Surrogate-model predictions

hexagonal La2O3 in P-3m1, No. 164, Ta_La-N_i pair
functional: ML-estimated HSE06 hybrid DFT
remark: shallow levels aren't counted
(3-/-) transition level above the valence band: 5.13 eV

corundum (Al2O3), Be_Al-Te_O pair
functional: ML-HSE06 hybrid DFT
remark: shallow levels aren't counted
(0/+) donor level above the valence band: 2.36 eV

4H-SiC, Cd_Si-Ti_Si pair
functional: estimated HSE06 hybrid DFT
remark: shallow levels aren't counted
(-/0) acceptor level above the valence band: 0.61 eV

monoclinic ZrO2 in P21/c, Ba on Zr's site next to interstitial H
functional: ML-predicted HSE06 hybrid DFT
remark: shallow levels aren't counted
(+/2+) double donor level above the valence band: 0.52 eV

β-Ga2O3, Ag_Ga-Sr_Ga pair
functional: surrogate HSE06 hybrid DFT
remark: shallow levels aren't counted
(3-/2-) triple acceptor level above the valence band: 2.41 eV

sphalerite-type CdTe, Br_Te-K_i pair
functional: estimated HSE06 hybrid DFT
remark: shallow levels aren't counted
(0/2+) transition level above the valence band: 1.42 eV

o-HfO2 in Pca21, No. 29, In_Hf-Sc_Hf pair
functional: estimated HSE06 hybrid DFT
remark: shallow levels aren't counted
(+/2+) double donor level above the valence band: 0.41 eV

wurtzite BeO in P63mc, La on Be's site next to a vacancy of O
functional: ML-predicted HSE06 hybrid DFT
remark: shallow levels aren't counted
(2+/3+) triple donor level above the valence band: 3.21 eV

hexagonal BN, Be_B-Cr_i pair
functional: ML-HSE06 hybrid DFT
remark: shallow levels aren't counted
(-/0) acceptor level above the valence band: 4.98 eV

zircon (ZrSiO4), Ca_Si-N_i pair
functional: ML-predicted HSE06 hybrid DFT
remark: shallow levels aren't counted
(+/2+) double donor level above the valence band: 0.79 eV

monoclinic HfZrO4 in Pc, No. 7, Be_Zr-P_Hf pair, long-range-ordered alloy
functional: ML-HSE06 hybrid DFT
remark: shallow levels aren't counted
(-/+) transition level above the valence band: 1.32 eV

diamond cubic Si in Fd-3m, interstitial Na next to interstitial vanadium (V, which isn't a vacancy)
functional: ML-predicted HSE06 hybrid DFT
remark: shallow levels aren't counted
(+/2+) double donor level above the valence band: 0.57 eV

wurtzite AlN, Fe_Al-Mg_Al pair
functional: ML-HSE06 hybrid DFT
remark: shallow levels aren't counted
(2-/-) double acceptor level above the valence band: 3.98 eV

rhombohedral LaAlO3 in R-3c, No. 167, F_O-Zn_Al pair
functional: ML-predicted HSE06 hybrid DFT
remark: shallow levels aren't counted
(+/2+) double donor level above the valence band: 0.19 eV

sinoite (Si2N2O), Cl_N-N_i pair
functional: surrogate HSE06 hybrid DFT
remark: shallow levels aren't counted
(3-/2-) triple acceptor level above the valence band: 5.74 eV

zinc-blende InP in F-43m, Al on In's site next to Li on In's site
functional: surrogate HSE06 hybrid DFT
remark: shallow levels aren't counted
(2-/-) double acceptor level above the valence band: 0.45 eV